# Surrogate-model predictions

[ML-r2SCAN+rVV10] Li3Ca2Ni3P4 (space group C2/m): vibrational free energy at 600 K = -90 meV per atom
[ML-DFT (r2SCAN)] nickel hexacyanoplatinate (NiPt(CN)6) (space group Fm-3m): vibrational free energy at 600 K = 2 meV per atom
[ML-r2SCAN+rVV10] Ra3Cu4Si3Ag2Se9S3 (space group P-1): vibrational free energy at 600 K = -192 meV per atom
[ML-r2SCAN+rVV10] Zn3Ga2Rh4S12 (space group I-42d): vibrational free energy at 600 K = -96 meV per atom
[ML-DFT (r2SCAN)] BaNbF6 (space group P-1): vibrational free energy at 600 K = -120 meV per atom
[ML-DFT (r2SCAN)] lanthanum gadolinium oxide (LaGdO3) (space group R3): vibrational free energy at 600 K = -98 meV per atom
[ML-DFT (r2SCAN)] BaMgFeS3 (space group Cmcm): vibrational free energy at 600 K = -145 meV per atom
[ML-r2SCAN+U] FeS(SH) (space group Pmn21): vibrational free energy at 600 K = -19 meV per atom
[ML-r2SCAN+rVV10] YAgAs2Se6 (space group P-31c): vibrational free energy at 600 K = -210 meV per atom
[ML-DFT (r2SCAN)] CuKS3 (space group Pnma): vibrational free energy at 600 K = -153 meV per atom
[ML-DFT (r2SCAN)] Th3Zr2UCo4S8 (space group C2/m): vibrational free energy at 600 K = -137 meV per atom
[ML-DFT (r2SCAN)] K2Cu2GeTe4 (space group P2/c): vibrational free energy at 600 K = -235 meV per atom